Estimates for ideal, clean interfaces

film of TbHg (100) [Pm-3m] on Ta (110) [Im-3m] | surrogate r2SCAN+rVV10 | separation work: 3.12 J m⁻²
film of PdCu3 (110) [Pm-3m] on BaZrO3 (110) [Pm-3m] | surrogate r2SCAN+rVV10 (remark: this method failed a lab check: work of separation) | separation work: 1.27 J m⁻²
film of Zr (10-10) [P6_3/mmc] on SrMg (100) [Pm-3m] | surrogate r2SCAN+rVV10 | separation work: 2.01 J m⁻²
film of TiB2 (10-12) [P6/mmm] on AlN (10-10) [P6_3mc] | surrogate r2SCAN+rVV10 (remark: this method failed a lab check: work of separation) | separation work: 2.34 J m⁻²
film of NdS (100) [Fm-3m] on Pd3B (001) [Pnma] | surrogate r2SCAN+rVV10 | separation work: 2.01 J m⁻²
Fm-3m CdF2(110) on R-3m LiCoO2(10-14) | surrogate r2SCAN+rVV10 | separation work: 1.38 J m⁻²
film of LiPb (01-12) [R-3m] on TlAgTe (001) [Pnma] | surrogate r2SCAN+rVV10 (remark: this method failed a lab check: work of separation) | separation work: 0.69 J m⁻²
film of VIr3 (111) [Pm-3m] on Yb (100) [Fm-3m] | surrogate r2SCAN+rVV10 | separation work: 3.1 J m⁻²
film of Nb3Sn (100) [Pm-3n] on Sr4As2O (001) [I4/mmm] | surrogate r2SCAN+rVV10 (remark: this method failed a lab check: work of separation) | separation work: 1.41 J m⁻²
P63mc BeO(0001)A on R-3 ZnPdF6(01-12) | surrogate r2SCAN+rVV10 | separation work: 1.47 J m⁻²
film of CaTiO3 (001) [Pnma] on Ag2BaSnSe4 (001) [I222] | surrogate r2SCAN+rVV10 | separation work: 0.41 J m⁻²
film of MnPd (110) [P4/mmm] on ZrGe2 (010) [Cmcm] | surrogate r2SCAN+rVV10 | separation work: 2.95 J m⁻²